# Predictions of a model fitted to DFT for possibly hypothetical materials (not first-principles results)

zinc molybdenum oxide (Zn2MoO5) (C2/c) / ML-r2SCAN / magnetic moment per atom 0.000 μ_B/atom